compound  functional  remark  interfacial work of separation [J/m2]
film of YPt<sub>3</sub>(100) (Pm-3m) on Al<sub>2</sub>O<sub>3</sub>(01-12) (R-3c)  ML-r2SCAN+rVV10  this method failed a lab check  1.81
P-3m1 Sb2Te(0001) on Fd-3m Si(110), fit 2  ML-r2SCAN+rVV10  this method failed a lab check  1.05
I-42d ZnSiAs2(110) on Amm2 BaTiO3(010), fit 2  ML-r2SCAN+rVV10  this method failed a lab check  1.34
I41md NbAs(103) on F-43m CdS(110)  ML-r2SCAN+rVV10  this method failed a lab check  0.70
film of Co<sub>2</sub>MnSi(110) (Fm-3m) on RuGe(100) (P2<sub>1</sub>3)  ML-r2SCAN+rVV10  this method failed a lab check  3.66
Fm-3m Rb2PtCl6(100) grown on P-6m2 WC(10-11), lattice match 4  ML-r2SCAN+rVV10  this method failed a lab check  0.92
film of RbF(100) (Fm-3m) on Si<sub>2</sub>N<sub>2</sub>O(010) (Cmc2<sub>1</sub>)  ML-r2SCAN+rVV10  this method failed a lab check  1.34
Fd-3m PrPt2(100) on Fm-3m ZrO2(110)  ML-r2SCAN+rVV10  this method failed a lab check  1.91
film of KF(100) (Fm-3m) on ZrTe(10-10) (P-6m2)  ML-r2SCAN+rVV10  this method failed a lab check  0.20
film of RbLaO<sub>2</sub>(10-14) (R-3m) on AlN(10-10) (P6<sub>3</sub>mc)  ML-r2SCAN+rVV10  this method failed a lab check  1.56
film of TaO<sub>2</sub>(100) (P4<sub>2</sub>/mnm) on PtAs<sub>2</sub>(110) (Pa-3)  ML-r2SCAN+rVV10  this method failed a lab check  1.08
film of Mo<sub>3</sub>B<sub>2</sub>(201) (P4/mbm) on ScSi(111) (Cmcm)  ML-r2SCAN+rVV10  this method failed a lab check  3.46